Cs(NH3)2NH2 (space group C2221) | ML-r2SCAN+rVV10 | zero-point energy: 209 meV/atom
Ba<sub>2</sub>SiTe<sub>2</sub>Se<sub>2</sub> (space group P2<sub>1</sub>/m) | ML-r2SCAN+rVV10 | zero-point energy: 24.9 meV/atom
Ba2OI2 (space group Ibam) | ML-r2SCAN+rVV10 | zero-point energy: 22.6 meV/atom
Mn<sub>2</sub>Al<sub>2</sub>O<sub>5</sub> (space group P-3m1) | ML-r2SCAN+rVV10 | zero-point energy: 74.6 meV/atom
NiCo (space group Pm-3m) | ML-r²SCAN | zero-point energy: 38.3 meV/atom
SrSi<sub>2</sub>Sn<sub>4</sub>B<sub>2</sub>Se<sub>12</sub> (space group Pmn2<sub>1</sub>) | ML-r²SCAN | zero-point energy: 34.1 meV/atom
MgCdSe<sub>2</sub> (space group P-4m2) | ML-r2SCAN+rVV10 | zero-point energy: 29.4 meV/atom
ThGeS<sub>4</sub> (space group I4<sub>1</sub>/acd) | ML-r²SCAN | zero-point energy: 38.9 meV/atom
Au<sub>3</sub>Sn<sub>2</sub>Ge<sub>3</sub>P<sub>6</sub> (space group I-43m) | ML-r²SCAN | zero-point energy: 36.6 meV/atom
Sr<sub>3</sub>Ga<sub>2</sub>P<sub>4</sub> (space group Pnnm) | ML-r²SCAN | zero-point energy: 34.0 meV/atom
NaScTe2 (space group C2/m) | ML-r2SCAN+rVV10 | zero-point energy: 23.6 meV/atom
Li<sub>3</sub>Ca(OH)<sub>6</sub>Cl<sub>2</sub> (space group R-3m) | ML-r²SCAN | zero-point energy: 146 meV/atom
Na<sub>3</sub>Ag<sub>3</sub>Mo<sub>2</sub>O<sub>6</sub>F<sub>6</sub> (space group R-3) | ML-r²SCAN | zero-point energy: 50.6 meV/atom
Ca10V3O12(AsO4)3F2 (space group P-6) | ML-r²SCAN | zero-point energy: 67.6 meV/atom
Sr4Cd4Ge2Ru2O13 (space group C2/m) | ML-r2SCAN+U | zero-point energy: 54.1 meV/atom
Rb<sub>3</sub>YF<sub>6</sub> (space group I4/mmm) | ML-r²SCAN | zero-point energy: 31.9 meV/atom
Be<sub>2</sub>Cd<sub>2</sub>Au<sub>2</sub>S<sub>5</sub> (space group Cm) | ML-r²SCAN | zero-point energy: 43.6 meV/atom
ZnMg<sub>9</sub>O<sub>10</sub> (space group P-1) | ML-r2SCAN+U | zero-point energy: 72.2 meV/atom
BiSbO3 (space group R3c) | ML-r²SCAN | zero-point energy: 50.4 meV/atom
CsDyO<sub>2</sub> (space group Pc) | ML-r²SCAN | zero-point energy: 42.1 meV/atom
Sc<sub>3</sub>GaO<sub>6</sub> (space group R-3) | ML-r²SCAN | zero-point energy: 70.6 meV/atom
Cs<sub>2</sub>GeSe<sub>4</sub> (space group C2/m) | ML-r2SCAN+rVV10 | zero-point energy: 21.5 meV/atom
V<sub>4</sub>CrTe<sub>8</sub> (space group P6<sub>3</sub>/mmc) | ML-r²SCAN | zero-point energy: 27.0 meV/atom
Y<sub>6</sub>SeO<sub>12</sub> (space group R-3) | ML-r²SCAN | zero-point energy: 64.7 meV/atom
BaBe<sub>3</sub>O<sub>4</sub> (space group P-62c) | ML-r²SCAN | zero-point energy: 94 meV/atom
InTe7RhCl4 (space group P-1) | ML-r2SCAN+rVV10 | zero-point energy: 23.5 meV/atom
LaZnSn (space group P6<sub>3</sub>/mmc) | ML-r²SCAN | zero-point energy: 21.5 meV/atom
ZrTeS<sub>4</sub> (space group P4/mmm) | ML-r2SCAN+rVV10 | zero-point energy: 35.4 meV/atom
CsHg2Br5 (space group P21/m) | ML-r2SCAN+rVV10 | zero-point energy: 15.1 meV/atom
B<sub>2</sub>Al<sub>3</sub>O<sub>3</sub> (space group P2<sub>1</sub>/c) | ML-r²SCAN | zero-point energy: 92 meV/atom
Ba<sub>6</sub>MgSn<sub>2</sub>PtO<sub>3</sub> (space group C2/m) | ML-r2SCAN+U | zero-point energy: 25.0 meV/atom
CaAl<sub>2</sub>SiS<sub>6</sub> (space group P1) | ML-r²SCAN | zero-point energy: 50.1 meV/atom